Properties predicted by machine learning for known or invented materials:

interface between RuAl(110) and WB(112); ML-r²SCAN+rVV10 (remark: this method failed a lab check); W_sep 4.40 J/m²
niobium lanthanum phosphide (Nb4La2P5) (Ibam, no. 72), (031)-oriented surface; ML-DFT (r2SCAN); electron work function 3.54 eV
CrMnPt6 (P4/mmm); ML-r²SCAN, quasi-harmonic to first order; average linear CTE at 300 K (r2SCAN) 9.8 ppm/K
CaHfGeO5 (C2/c, no. 15); ML-r²SCANh; static relative permittivity 21.1